Surrogate-model predictions

{"formula": "cubic Co₂FeSi(100) grown on tetragonal Zr₃Te(110)", "xc": "ML-predicted r²SCAN+rVV10", "interface separation energy [J m-2]": 4.85}
{"formula": "cubic Rh(111) grown on rhombohedral MgAl₂Se₄(0001)", "xc": "ML-predicted r²SCAN+rVV10", "remark": "this method failed a lab check: work of separation", "interface separation energy [J m-2]": 0.79}